Surrogate-model predictions

Compound & Functional & Remark & Result \\
\hline
Zr(0001) on a NbSi$_2$(0001) (C40 type) substrate & ML-estimated r2SCAN+rVV10 & this method has passed no lab check, and failed one on pairs that react & ideal work of separation (W$_{sep}$) 4.2 J/m² \\
P-3m1 TiTe$_2$(0001) on Pbam Ca$_2$SnO$_4$(010) & ML-estimated r2SCAN+rVV10 & this method failed a lab check: work of separation & separation work 0.46 J/m² \\
R-3m PdCoO$_2$(0001) on C2/c Nb$_2$O$_5$(100) & ML-estimated r2SCAN+rVV10 & this method failed a lab check: work of separation & separation work 2.35 J/m² \\
Im-3m Fe(110) on P-43m Cu$_3$NbSe$_4$(110) & ML-estimated r2SCAN+rVV10 & this method failed a lab check: work of separation & separation work 1.25 J/m² \\
I4/m Nb$_{21}$S$_8$(110) on Fm-3m Al(111) & ML-estimated r2SCAN+rVV10 & - & separation work 3.72 J/m² \\
P4$_2$/mnm GeO$_2$(100) on Fm-3m CrN(100) & ML-estimated r2SCAN+rVV10 & - & separation work 1.62 J/m² \\
Im-3m V(110) on P4$_2$/mnm ZnF$_2$(110) & ML-estimated r2SCAN+rVV10 & this method failed a lab check: work of separation & separation work 1.88 J/m² \\
Pm-3m RuAl(100) on Pm-3m Ti$_3$AlN(111) & ML-estimated r2SCAN+rVV10 & - & separation work 5.9 J/m² \\
Mg(0001) on TiAl-ended Ti3AlC(111) (antiperovskite structure) & ML-estimated r2SCAN+rVV10 & this method has passed no lab check, and failed one on pairs that react & ideal work of separation (W$_{sep}$) 2.21 J/m² \\
Fd-3m C(111) on P4/nmm PrOI(001) & ML-estimated r2SCAN+rVV10 & - & separation work 0.35 J/m² \\
I4/m Nb$_4$N$_5$(001) on P6/mmm TiB$_2$(10-12) & ML-estimated r2SCAN+rVV10 & - & separation work 3.65 J/m² \\
Pm-3n Cr$_3$Si(111) on Fm-3m PbF$_2$(111) & ML-estimated r2SCAN+rVV10 & this method failed a lab check: work of separation & separation work 1.65 J/m² \\
Ibam Ti$_6$Ge$_5$(010) on P-4m2 Ga$_2$AsP(001) [zincblende (100)] & ML-estimated r2SCAN+rVV10 & this method failed a lab check: work of separation & separation work 1.92 J/m² \\
Pm-3m ScPd3(110) on Fm-3m KBr(110) & ML-estimated r2SCAN+rVV10 & this method failed a lab check: work of separation & separation work 0.68 J/m² \\
P6$_3$/mmc Hf(0001) on P6$_3$/mmc AgAlO$_2$(10-10) & ML-estimated r2SCAN+rVV10 & this method failed a lab check: work of separation & separation work 3.63 J/m² \\
Pm-3m Ti$_3$AlN(100) on Ibam SiS$_2$(010) & ML-estimated r2SCAN+rVV10 & this method failed a lab check: work of separation & separation work 1.9 J/m² \\
P-6m2 WN(10-10) on P42/mnm ZnF2(110) & ML-estimated r2SCAN+rVV10 & this method failed a lab check: work of separation & separation work 0.9 J/m² \\
Cmcm ScGe$_2$(010) on Pnma Co$_2$Si(001) & ML-estimated r2SCAN+rVV10 & - & separation work 3.73 J/m² \\
Fm-3m HfN(100) on Pm-3m HoHg(111) & ML-estimated r2SCAN+rVV10 & - & separation work 2.08 J/m² \\
P6$_3$/mmc Pt$_2$B(0001) on F-43m BN(111)B & ML-estimated r2SCAN+rVV10 & this method failed a lab check: work of separation & separation work 1.94 J/m² \\
P4/mmm MnIr(112) on C2/c GdNbO$_4$(110) & ML-estimated r2SCAN+rVV10 & this method failed a lab check: work of separation & separation work 1.41 J/m² \\
Pnma Mg$_2$SiO$_4$(101) on P-4m2 AlGaAs$_2$(001) [zincblende (100)] & ML-estimated r2SCAN+rVV10 & - & separation work 1.46 J/m² \\
P6$_3$/mmc Ti(10-10) on Pmmn RuB$_2$(001) & ML-estimated r2SCAN+rVV10 & - & separation work 6.5 J/m² \\
P-4m2 HgCdTe$_2$(100) [zincblende (110)] on F-43m BeS(100) & ML-estimated r2SCAN+rVV10 & - & separation work 0.5 J/m² \\